Estimated by a model fitted to DFT

estimated r2SCAN+rVV10 gives P-3m1 CaCd2Sb2(10-11) on P21/m HfSe3(001) a work of separation of 0.47 J/m2.